Surrogate-model predictions

crystal	symmetry	case	theory	remark	acceptor ionization energy (0/-) [eV]
rutile GeO2	P42/mnm	Al on Ge's site next to Sc on Ge's site	estimated HSE06	shallow levels aren't counted	0.72